Task: estimate the ML-r2SCAN with HSE06 band edges result for scandium-site europium in orthorhombic BiScO<sub>4</sub> [Cmmm, #65] (remark: further charges may be stable).
Answer: transition level above valence band (0/-1) 2.19 eV

Q: What does ML-r2SCAN+rVV10 with HSE06 band edges give for the point defect $\mathrm{Li_{Mg}}$ in MgCdTe$_2$ [I-42d] (remark: further charges may be stable)?
A: The transition level above valence band (0/-1) is 0.33 eV.